{"compound": "La4MgAl4Zn3Sb2", "space_group": "Cmmm, No. 65", "method": "ML-r²SCAN", "σ_abs/V for a small spherical nanoparticle in water at λ = 400–700 nm [μm²/μm³]": 14}
{"compound": "TiZn8Te2", "space_group": "I4/m", "method": "ML-r²SCAN", "σ_abs/V for a small spherical nanoparticle in water at λ = 400–700 nm [μm²/μm³]": 11}